Estimated by a model fitted to DFT

P21/m TaSe3(10-2) on Fm-3m HoN(100) / surrogate r²SCAN+rVV10 (remark: this method failed a lab check: work of separation) / work of interfacial separation 0.7 J/m^2